# Machine-learning estimates

| crystal | space group | functional | remark | result |
|---|---|---|---|---|
| fcc Pd(100)/rhombohedral GaBO₃(10-14) interface | - | ML-r²SCAN+rVV10 | this method failed a lab check | interfacial work of separation 0.98 J/m² |
| Rh2PdZn3 | Cmmm | ML-r2SCAN | - | predicted band-gap energy 0.00 eV |
| Ca₅Te₄S(105) surface | Immm, orthorhombic | ML-r²SCAN+rVV10 | - | VBM depth below vacuum 4.80 eV |
| junction between GaSb and GaAsSb (Sb content 6.25%) on GaSb(001) | - | ML-HSE06 + SOC | this method failed a lab check | CBO (GaAs₀.₉₃₇₅Sb₀.₀₆₂₅ − GaSb) -0.74 eV |